Learned estimates of DFT results for materials that may not exist (not first-principles results):

[ML-r2SCAN with HSE06's shift] amorphous 51.9SiO2·23.5La2O3·24.7TiO2 (remark: a learned potential made the glass; this method failed a lab check): predicted Tauc gap = 4.60 eV
[ML-r2SCAN+rVV10] Ta2B(101)/Ag3PS4(110) (remark: this method failed a lab check): work of separation = 3.01 J/m²
[ML-r2SCAN+rVV10] HoTl(110)/cubic LaAlO3(110), coincidence cell 2 (remark: this method failed a lab check): work of separation = 1.95 J/m²
[ML-r2SCAN+rVV10] Ca2GeS4 in P-4, (001) surface: ionization energy = 5.68 eV
[an ML model of a dielectric-dependent hybrid with spin–orbit coupling] SrSnO3/La0.5Bi0.5ScO3 on SrTiO3(001) (remark: this method failed a lab check): hole barrier from the first layer into the second = -1.67 eV
[ML-r²SCAN] YMgSiGePt in I-42m: bulk modulus = 105 GPa
[ML-r2SCAN+rVV10] film of Ru(0001) on ZrSi2(111) (remark: this method failed a lab check): work of separation = 4.22 J/m²
[ML-r²SCAN] FeRh2 in Immm, (110)-oriented surface: work function = 4.91 eV
[ML-r2SCAN+U and HSE06] CaSr2(PO4)2 in P1: static dielectric constant = 11.2
[ML-r²SCAN] fcc copper, isolated S impurity: heat of solution from its element = 0.70 eV
[ML-r2SCAN with HSE06 band edges] Na7TiW7O26 in P-1, As on O's site, in the growth that favours it most (remark: further charges may be stable): formation energy with Fermi level in mid gap = 2.97 eV
[ML-r²SCAN] Ir3Sc in Pmmn, (010) surface: work function = 4.29 eV
[ML-r2SCAN+rVV10] amorphous Hf64Ti36 oxynitride with 20% N (remark: a learned potential made the glass): Young's modulus = 153 GPa
[ML-PBEsol] CaZr2Pd18Pt3 in P4/mmm, (001)-oriented surface: surface energy = 1.55 J/m2
[ML-r2SCAN on a learned potential's paths] K3Ir2H9 in P63/mmc, Ir migration by the interstitial mechanism, path: the easiest: migration barrier = 1.06 eV
[ML-r2SCAN+rVV10] ScIn11Te3S19 in P21/m: formation energy = -0.75 eV/atom
[ML-r²SCAN] NaCuF4 in I4/mcm, 300 K: isotopically pure lattice thermal conductivity = 2.00 W/(m K)
[an ML model of a learned potential] amorphous Ga8Ge12Si27Se53: density = 3.78 g/cm³
[ML-r2SCAN+rVV10] K2TiTe3 in C2/m: formation energy = -1.06 eV/atom
[ML-RPBE] LaBaBi in F-43m, (110)-oriented surface: adsorption energy of O by RPBE = -2.81 eV
[ML-r²SCAN] AcTh2IrSeI3 in R-3m: predicted band gap = 0.00 eV
[ML-r2SCAN+U] Mn2NbO3(PO4) in Cm: mean electron effective mass = 3.8 m_e
[ML-r²SCAN] InSn2P in Pmn21, (010) surface: ionization energy = 4.53 eV
[ML-HSE06 with spin–orbit coupling] In0.5625Al0.4375As0.9375P0.0625/AlGaAs (Al fraction 0.5) heterostructure on In0.25Al0.75As(001) (remark: this method failed a lab check): electron barrier from the first layer into the second = 0.32 eV